- Sc-Cr-Pt compound Sc<sub>3</sub>CrPt<sub>2</sub> (P-3m1, #164): ML-r²SCAN universal elastic anisotropy index 0.192
- Sc-Mg-Ru compound Sc<sub>3</sub>Mg<sub>2</sub>Ru (Cmmm, #65): ML-r²SCAN θ<sub>D</sub> 372 K
- strontium indium nitride Sr<sub>3</sub>InN<sub>3</sub> (Pnma, #62): ML-r2SCAN+rVV10 shifted to the HSE06 gap estimated optical absorption onset relative to E<sub>g</sub> 0.127 eV
- Tb<sub>3</sub>CuGeO<sub>7</sub> (P6<sub>3</sub>, #173): ML-r²SCAN electron polaron mass 0.77 mₑ
- C26H10F2Ag4S2 (I-4): ML-r2SCAN + SOC conduction-band spin splitting Δ<sub>c</sub> 0.0 meV
- In3Co2Ge (P6/mmm): ML-r²SCAN C44 45.5 GPa
- Si<sub>11</sub>H<sub>12</sub>O<sub>7</sub>S (P2<sub>1</sub>/m, #11): ML-r2SCAN + SOC conduction-band spin splitting Δ<sub>c</sub> 0.0 meV
- KSb<sub>4</sub>Au<sub>5</sub> (Ibam, #72): ML-r²SCAN C44 11.7 GPa